Surrogate-model predictions:

Ti4Mn3Nb4Al4V (Cmcm) by ML-r2SCAN meta-GGA => estimated bandgap energy 0.00 eV
K5CuAs2 (P6_3/mmc), temperature: 300 by ML-r²SCAN+rVV10 => directionally averaged lattice thermal conductivity κ_l at 300 K for a monoisotopic composition (Peierls–Boltzmann equation, r2SCAN) 0.81 W m-1 K-1
Y3SeSNO (P1) by ML-r2SCAN meta-GGA => ε_inf 5.77
DySeF (Pnma) by ML-HSE06+D3 => enthalpy of formation -3.19 eV/atom
SnMoO4 (Pna2_1) by ML-r2SCAN meta-GGA => ε_inf 7.19
Rh4MoAs (P21/m), (210) surface by an ML model of the study of adsorption in HSE06+D4 (starting from r²SCAN's structures) => H2O adsorption energy (HSE06+D4) -0.83 eV
MoRh3 deposited on a-ZrO2 by ML-r2SCAN meta-GGA (remark: a learned potential made the glass; this method failed a lab check) => eWF 4.52 eV
silver(I) sulfide (Ag2S) (Pn-3m) by ML-r2SCAN meta-GGA => ε_inf 5.48